Rough figures, taken from calculations and perturbed at random.

System: oxygen-site carbon adjacent to an oxygen monovacancy (C_O–V_O) in monoclinic zirconium oxide (P2₁/c); functional: approximate r²SCAN; minimum energy found with respect to the nearest pair for charge 0 and defect–defect distance 4.64 Å: about 0.8 eV.
Note that the approximate HSE06 + SOC valence band offset E_v(InAs) − E_v(GaP₀.₁₂₅Sb₀.₈₇₅) for an InAs/GaP₀.₁₂₅Sb₀.₈₇₅ heterostructure, (001) orientation, at the in-plane lattice constant of InAs is -0.30 eV.
Next is a hafnium–oxygen divacancy (V_Hf–V_O) in ordered Hf₀.₅Zr₀.₅O₂ (Pc, ordered alloy structure) (remark: the host may rearrange around v_Hf–v_O(0); v_Hf(0) can rearrange into a lower defect; the host may rearrange around v_Hf(0); v_Hf can rearrange into a lower defect), where approximate HSE06 puts the complex binding energy for neutral pair from neutral constituents (positive means attraction) at about 6.11 eV.
The value we adopt for the approximate HSE06 3D migration barrier of silicon diffusing interstitially in InP (indium(III) phosphide) (F4̄3m, zinc-blende, charge state +2) is 1.04 eV.
For a substitutional aluminum impurity adjacent to a substitutional phosphorus impurity (Al_C–P_C) in cubic diamond (carbon), the approximate r²SCAN (2+/+) thermodynamic transition level above the valence band edge is about -0.61 eV.
Checked the approximate r²SCAN grain boundary segregation free energy for In dissolved in Al at 700 K and got -0.32 eV.
